Neural-network predictions for possibly hypothetical materials (not first-principles results):

[ML-r²SCAN] MgAl3 in Pm-3m, No. 221: minimum reflectance of the dip = 78.0 %
[ML-r2SCAN+rVV10] RbHf2Br9 in P2/c, No. 13: ω_max = 247 cm-1